Surrogate-model predictions

compound	theory	remark	work of separation [J/m²]
SrSe(100) deposited on NiF₂(100)	ML-r²SCAN+rVV10	-	0.53
CuAl(11-2) deposited on Cu₂O(110)	ML-r²SCAN+rVV10	this method failed a lab check: work of separation	2.39
Zr(10-10) deposited on Cu₂HgSiS₄(110)	ML-r²SCAN+rVV10	this method failed a lab check: work of separation	2.71
La(001) on RhSi(001) (FeSi structure)	ML-r²SCAN+rVV10	this method has passed no lab check, and failed one on pairs that react	2.93
FeSn(20-21) deposited on Pt₃Si(110)	ML-r²SCAN+rVV10	-	2.77
Mo(110) deposited on CoAl(110)	ML-r²SCAN+rVV10	-	4.79
V₅Si₃(100) deposited on LiTl(100)	ML-r²SCAN+rVV10	-	2.63
HfSi₂(001) deposited on BaTiF₆(11-20)	ML-r²SCAN+rVV10	this method failed a lab check: work of separation	0.61
RbTmO₂(0001) deposited on Ba₅Ta₄O₁₅(0001)	ML-r²SCAN+rVV10	-	0.66
Fm-3m ThN(100) on P-3m1 La2O3(01-11)	ML-r²SCAN+rVV10	this method failed a lab check: work of separation	1.56
MgAu(110) deposited on Zr₃AlN(010)	ML-r²SCAN+rVV10	-	3
Fe(110) deposited on CaZrO₃(100)	ML-r²SCAN+rVV10	this method failed a lab check: work of separation	1.81
Im-3m Li(111) on P-6m2 MoP(10-10)	ML-r²SCAN+rVV10	-	2.47
TiW(110) [bcc (110)] deposited on Rb₂ZnCl₄(010)	ML-r²SCAN+rVV10	this method failed a lab check: work of separation	0.73
Li(110) deposited on TbVO₄(110)	ML-r²SCAN+rVV10	this method failed a lab check: work of separation	1.69
ZrB₂(10-11) deposited on LaRh₂(110)	ML-r²SCAN+rVV10	-	3.65